Machine-learning estimates, not calculations

* Ni3N(10-11) [P6322]/In(101) [I4/mmm]: ML-estimated r2SCAN+rVV10 work of separation 3.2 J/m²
* Ag(111) [Fm-3m]/Cd(10-10) [P63/mmc]: ML-estimated r2SCAN+rVV10 work of separation 1.76 J/m²
* PdSe2(001) [Pbca]/BaZrN2(001) [P4/nmm]: ML-estimated r2SCAN+rVV10 work of separation 0.89 J/m²
* P-4m2 HgCdTe2(100) [zincblende (110)] on Pm-3m RbGeI3(110): ML-estimated r2SCAN+rVV10 work of separation 0.25 J/m²
* Co2AlSi2(01-11) [P-3m1]/ScSi(010) [Cmcm]: ML-estimated r2SCAN+rVV10 work of separation 2.32 J/m²
* SrO(100) [Fm-3m]/PdSe2(001) [Pbca]: ML-estimated r2SCAN+rVV10 work of separation 0.54 J/m²
* Y3Ge5(010) [Fdd2]/CaGe2O5(10-1) [P-1]: ML-estimated r2SCAN+rVV10 (remark: this method failed a lab check: work of separation) work of separation 1.69 J/m²
* 6H SiC(0001)B/Li2O(111) [Fm-3m]: ML-estimated r2SCAN+rVV10 work of separation 2.02 J/m²
* ScB12(110) [Fm-3m]/ZrS(001) [P4/nmm]: ML-estimated r2SCAN+rVV10 work of separation 1.73 J/m²
* SrSb2O6(11-20) [P-31m]/ZrO2(111) [Fm-3m]: ML-estimated r2SCAN+rVV10 work of separation 1.92 J/m²
* YRh2(111) [Fd-3m]/TaN(100) [Fm-3m]: ML-estimated r2SCAN+rVV10 work of separation 2.41 J/m²
* P63/mmc Nb2AlC(0001) on R-3m Sb2Te3(0001): ML-estimated r2SCAN+rVV10 (remark: this method failed a lab check: work of separation) work of separation 2.08 J/m²
* Bi4Si3O12(110) [I-43d]/BeSe(110) [F-43m]: ML-estimated r2SCAN+rVV10 work of separation 0.84 J/m²
* I4/mmm Gd2BiO2(001) on P63/mcm Zr5Al3C(10-10): ML-estimated r2SCAN+rVV10 work of separation 2.52 J/m²
* Sc5Si3(0001) [P63/mcm]/Zn(0001) [P63/mmc]: ML-estimated r2SCAN+rVV10 work of separation 2.34 J/m²
* TaN(10-10) [P-6m2]/NiFe2O4(100) [Imma] [spinel (110)]: ML-estimated r2SCAN+rVV10 (remark: this method failed a lab check: work of separation) work of separation 1.35 J/m²